Estimates for ideal, clean interfaces

Calculations on Ni(111) on MoC(10−11) (tungsten carbide structure) with ML-predicted r2SCAN+rVV10 (remark: this method has passed no lab check, and failed one on pairs that react) yield an interfacial cleavage energy of 4.06 J/m2. With ML-predicted r2SCAN+rVV10, we obtain for a Zr₂InN(0001)/BeAl₂O₄(100) stack (remark: this method failed a lab check: work of separation) a work of separation (WoS) of 2.24 J/m2. With ML-predicted r2SCAN+rVV10, we obtain for Pnma FeB(001) on P63/mmc Os(0001) a work of separation (WoS) of 4.48 J/m2. Calculations on a V₃B₄(001)/RuO₂(110) stack with ML-predicted r2SCAN+rVV10 yield a work of separation (WoS) of 5.18 J/m2. With ML-predicted r2SCAN+rVV10, we obtain for Pbcn W2C(111) on Fm-3m Tl2PtCl6(100) (remark: this method failed a lab check: work of separation) a work of separation (WoS) of 1.28 J/m2. With ML-predicted r2SCAN+rVV10, we obtain for an Al(110)/CuInTe₂(110) stack (remark: this method failed a lab check: work of separation) a work of separation (WoS) of 0.81 J/m2. Calculations on P-3m1 Ni2In3(10-10) on Pm-3m HfRu(111) with ML-predicted r2SCAN+rVV10 yield a work of separation (WoS) of 3.77 J/m2. With ML-predicted r2SCAN+rVV10, we obtain for Im-3m W(111) on Pnma BaI2(001) (remark: this method failed a lab check: work of separation) a work of separation (WoS) of 0.83 J/m2. Calculations on a Zr₃Si(100)/ZrH₂(101) stack with ML-predicted r2SCAN+rVV10 yield a work of separation (WoS) of 2.61 J/m2. Calculations on a NbSe₂(0001)/Ni₃N(10-11) stack with ML-predicted r2SCAN+rVV10 yield a work of separation (WoS) of 2.23 J/m2. With ML-predicted r2SCAN+rVV10, we obtain for a NbAu₂(10-10)/BaMoO₄(101) stack (remark: this method failed a lab check: work of separation) a work of separation (WoS) of 1.44 J/m2. With ML-predicted r2SCAN+rVV10, we obtain for a Ru(10-11)/InF₃(0001) stack (remark: this method failed a lab check: work of separation) a work of separation (WoS) of 0.96 J/m2. Calculations on a WN(10-10)/CoSi(100) stack with ML-predicted r2SCAN+rVV10 yield a work of separation (WoS) of 1.51 J/m2. With ML-predicted r2SCAN+rVV10, we obtain for a Zr₂Si(001)/LaRu₂(111) stack a work of separation (WoS) of 3.12 J/m2. Calculations on a MoSi₂(001)/Hf₃Si₂(100) stack with ML-predicted r2SCAN+rVV10 yield a work of separation (WoS) of 3.55 J/m2. Calculations on a CsAu(110)/MgB₄(101) stack with ML-predicted r2SCAN+rVV10 yield a work of separation (WoS) of 1.03 J/m2. With ML-predicted r2SCAN+rVV10, we obtain for Ce(001) on LiYF4(112) (scheelite structure) (remark: this method failed a lab check: a work of adhesion's change between two substrates) an interfacial cleavage energy of 0.79 J/m2. Calculations on the HfSiO₄(101)/Be(0001) interface with ML-predicted r2SCAN+rVV10 (remark: this method failed a lab check: a work of adhesion's change between two substrates) yield an interfacial cleavage energy of 0.99 J/m2. With ML-predicted r2SCAN+rVV10, we obtain for a Mo₃Ga(100)/NbP(001) stack a work of separation (WoS) of 5.2 J/m2. With ML-predicted r2SCAN+rVV10, we obtain for P42/nmc HfO2(001) on Pm-3m KNiF3(100) a work of separation (WoS) of 1.04 J/m2. Calculations on a TaIrTe₄(001)/In(001) stack with ML-predicted r2SCAN+rVV10 yield a work of separation (WoS) of 0.44 J/m2. With ML-predicted r2SCAN+rVV10, we obtain for a Ta₅Si₃(101)/IrF₃(01-12) stack (remark: this method failed a lab check: work of separation) a work of separation (WoS) of 3.32 J/m2. Calculations on a Ti₃AlC(100)/AgIn₅Se₈(001) stack with ML-predicted r2SCAN+rVV10 (remark: this method failed a lab check: work of separation) yield a work of separation (WoS) of 2.65 J/m2. With ML-predicted r2SCAN+rVV10, we obtain for a ZrS(001)/BaNb₄O₆(100) stack a work of separation (WoS) of 1.68 J/m2. With ML-predicted r2SCAN+rVV10, we obtain for Y(0001) on WB(112) (α-MoB structure) (remark: this method has passed no lab check, and failed one on pairs that react) an interfacial cleavage energy of 3.69 J/m2. Calculations on C2/m CuAl(10-1) on Fm-3m Ca(111) with ML-predicted r2SCAN+rVV10 yield a work of separation (WoS) of 2.14 J/m2. Calculations on a Co₂Si(100)/Ti₅Te₄(110) stack with ML-predicted r2SCAN+rVV10 yield a work of separation (WoS) of 2.66 J/m2. Calculations on a NiSi(001)/Mo₅Ge₃(100) stack with ML-predicted r2SCAN+rVV10 yield a work of separation (WoS) of 2.92 J/m2. Calculations on a Cu₂O(111)/CaSnF₆(11-20) stack with ML-predicted r2SCAN+rVV10 yield a work of separation (WoS) of 0.89 J/m2. With ML-predicted r2SCAN+rVV10, we obtain for Ni(001) on TaSi2(11−21) (C40 structure) (remark: this method has passed no lab check, and failed one on pairs that react) an interfacial cleavage energy of 4.77 J/m2. With ML-predicted r2SCAN+rVV10, we obtain for a Ho(10-10)/TaS₂(0001) stack a work of separation (WoS) of 3.06 J/m2. With ML-predicted r2SCAN+rVV10, we obtain for a LuMg(100)/WO₃(001) stack (remark: this method failed a lab check: work of separation) a work of separation (WoS) of 4.5 J/m2.